In0.1875Al0.8125As0.6875P0.3125/In0.375Al0.625As on GaAs0.3125Sb0.6875(001) was studied in ML-HSE06+SOC (remark: this method failed a lab check), where its valence-band edge of In0.1875Al0.8125As0.6875P0.3125 above that of In0.375Al0.625As equals -0.09 eV.

Within ML-HSE06+SOC, the In0.8125Ga0.1875As0.5625P0.4375–CdxMg1−xS (x = 0.25) heterointerface grown on GaP(001) (remark: this method failed a lab check) is found to have a valence-band edge of In0.8125Ga0.1875As0.5625P0.4375 above that of Cd0.25Mg0.75S of 2.20 eV.

the In0.375Al0.625As0.4375Sb0.5625–In0.0625Ga0.9375As0.0625Sb0.9375 heterointerface grown on GaSb(001) was studied in ML-HSE06+SOC (remark: this method failed a lab check), where its valence-band edge of In0.375Al0.625As0.4375Sb0.5625 above that of In0.0625Ga0.9375As0.0625Sb0.9375 equals -0.48 eV.

the GaAs–InxGa1−xAs (x = 0.8125) heterointerface grown on GaAs(001) was studied in ML-HSE06+SOC (remark: this method failed a lab check), where its valence-band edge of GaAs above that of In0.8125Ga0.1875As equals -0.29 eV.

Within ML-HSE06+SOC, In0.1875Ga0.8125As0.625Sb0.375/InP on GaSb(110) (remark: this method failed a lab check) is found to have a valence-band edge of In0.1875Ga0.8125As0.625Sb0.375 above that of InP of 0.67 eV.

the Ge–AlxGa1−xAs (x = 0.8125) heterointerface grown on GaAs0.875P0.125(001) was studied in ML-HSE06+SOC (remark: this method failed a lab check), where its valence-band edge of Ge above that of Al0.8125Ga0.1875As equals 1.12 eV.

InAs0.9375P0.0625/Zn0.125Mg0.875S0.0625Se0.9375 on InP(001) was studied in ML-HSE06+SOC (remark: this method failed a lab check), where its valence-band edge of InAs0.9375P0.0625 above that of Zn0.125Mg0.875S0.0625Se0.9375 equals 1.78 eV.

GaAs/GaAs0.8125Sb0.1875 on In0.25Al0.75As(110) was studied in ML-HSE06+SOC (remark: this method failed a lab check), where its valence-band edge of GaAs above that of GaAs0.8125Sb0.1875 equals -0.16 eV.

In0.75Al0.25As0.75Sb0.25/Hg0.5625Zn0.3125Cd0.125S on In0.0625Ga0.9375Sb(001) was studied in ML-HSE06+SOC (remark: this method failed a lab check), where its valence-band edge of In0.75Al0.25As0.75Sb0.25 above that of Hg0.5625Zn0.3125Cd0.125S equals 0.67 eV.

Within ML-HSE06+SOC, the Si1−xGex (x = 0.5)–Si1−xGex (x = 0.25) heterointerface grown on Si0.625Ge0.375(001) (remark: this method failed a lab check) is found to have a valence-band edge of Si0.5Ge0.5 above that of Si0.75Ge0.25 of 0.20 eV.

the MgS–AlxGa1−xP (x = 0.125) heterointerface grown on Ge(110) was studied in ML-HSE06+SOC (remark: this method failed a lab check), where its valence-band edge of MgS above that of Al0.125Ga0.875P equals -2.20 eV.

GaAs/AlAs0.4375P0.5625 on Si0.375Ge0.625(001) was studied in ML-HSE06+SOC (remark: this method failed a lab check), where its valence-band edge of GaAs above that of AlAs0.4375P0.5625 equals 0.86 eV.

In0.5625Ga0.4375As/In0.1875Al0.8125As on GaAs(001) was studied in ML-HSE06+SOC (remark: this method failed a lab check), where its valence-band edge of In0.5625Ga0.4375As above that of In0.1875Al0.8125As equals 0.57 eV.

the InAs–GaAs heterointerface grown on Si(110) was studied in ML-HSE06+SOC (remark: this method failed a lab check), where its valence-band edge of InAs above that of GaAs equals 0.43 eV.

the AlP–ZnxCd1−xS (x = 0.3125) heterointerface grown on Zn0.375Cd0.625Se(001) was studied in ML-HSE06+SOC (remark: this method failed a lab check), where its valence-band edge of AlP above that of Zn0.3125Cd0.6875S equals 0.72 eV.

In0.25Ga0.75As/Al0.125Ga0.875As0.9375Sb0.0625 on In0.25Ga0.75As(001) was studied in ML-HSE06+SOC (remark: this method failed a lab check), where its valence-band edge of In0.25Ga0.75As above that of Al0.125Ga0.875As0.9375Sb0.0625 equals -0.04 eV.

Within ML-HSE06+SOC, the In0.25Al0.125Ga0.625As–In0.125Al0.6875Ga0.1875P heterointerface grown on GaAs(110) (remark: this method failed a lab check) is found to have a valence-band edge of In0.25Al0.125Ga0.625As above that of In0.125Al0.6875Ga0.1875P of 0.82 eV.

the ZnSe1−xTex (x = 0.5625)–MgSe1−xTex (x = 0.3125) heterointerface grown on GaSb(001) was studied in ML-HSE06+SOC (remark: this method failed a lab check), where its valence-band edge of ZnSe0.4375Te0.5625 above that of MgSe0.6875Te0.3125 equals 0.87 eV.

Within ML-HSE06+SOC, the In0.9375Al0.0625As0.9375Sb0.0625–ZnxCd1−xSe (x = 0.625) heterointerface grown on In0.125Ga0.875As(001) (remark: this method failed a lab check) is found to have a valence-band edge of In0.9375Al0.0625As0.9375Sb0.0625 above that of Zn0.625Cd0.375Se of 1.14 eV.

Within ML-HSE06+SOC, the InAs1−xPx (x = 0.625)–AlxGa1−xP (x = 0.125) heterointerface grown on GaP(110) (remark: this method failed a lab check) is found to have a valence-band edge of InAs0.375P0.625 above that of Al0.125Ga0.875P of 0.85 eV.

Within ML-HSE06+SOC, the Al0.5Ga0.5As0.625P0.375–InAs heterointerface grown on InP(001) (remark: this method failed a lab check) is found to have a valence-band edge of Al0.5Ga0.5As0.625P0.375 above that of InAs of -0.31 eV.

Within ML-HSE06+SOC, In0.1875Al0.25Ga0.5625N/In0.1875Al0.4375Ga0.375N on In0.3125Al0.6875N(0001) (remark: this method failed a lab check) is found to have a valence-band edge of In0.1875Al0.25Ga0.5625N above that of In0.1875Al0.4375Ga0.375N of 0.10 eV.

Within ML-HSE06+SOC, Ge/Si0.46875Ge0.53125 on GaAs(110) (remark: this method failed a lab check) is found to have a valence-band edge of Ge above that of Si0.46875Ge0.53125 of 0.31 eV.

Within ML-HSE06+SOC, the In0.625Ga0.375As0.0625P0.9375–InAs heterointerface grown on GaAs(110) (remark: this method failed a lab check) is found to have a valence-band edge of In0.625Ga0.375As0.0625P0.9375 above that of InAs of -0.74 eV.